Within ML-r2SCAN+rVV10, TaN (110)/monolayer Sb$_{2}$Te$_{3}$ is found to have a unrelaxed work of separation of 2.97 J/m².

Within ML-r2SCAN+rVV10, Al (111)/monolayer BiOCl is found to have a unrelaxed work of separation of 0.26 J/m².

Al (100)/monolayer WSSe (Se side down) was studied in ML-r2SCAN+rVV10, where its unrelaxed work of separation equals 0.37 J/m².

Within ML-r2SCAN+rVV10, monolayer PdSe2 on MoSi2(110) is found to have a unrelaxed work of separation of 2.11 J/m².

Within ML-r2SCAN+rVV10, monolayer ZrS3 on Rh(100) is found to have a unrelaxed work of separation of 3.62 J/m².

Within ML-r2SCAN+rVV10, AuAl$_{2}$ (111)/monolayer WSSe (S side down) is found to have a unrelaxed work of separation of 0.59 J/m².

Within ML-r2SCAN+rVV10, Cd (10$\bar{1}$0)/monolayer HfS$_{2}$ is found to have a unrelaxed work of separation of 0.45 J/m².

W (100)/monolayer PtTe$_{2}$ was studied in ML-r2SCAN+rVV10, where its unrelaxed work of separation equals 3.24 J/m².

Ca$_{2}$N/monolayer GaTe was studied in ML-r2SCAN+rVV10, where its unrelaxed work of separation equals 1.48 J/m².

Within ML-r2SCAN+rVV10, monolayer arsenene on AuAl2(111) is found to have a unrelaxed work of separation of 0.78 J/m².

Within ML-r2SCAN+rVV10, Cu (110)/monolayer SnS is found to have a unrelaxed work of separation of 1.42 J/m².

Within ML-r2SCAN+rVV10, In (101)/monolayer WSe$_{2}$ is found to have a unrelaxed work of separation of 0.39 J/m².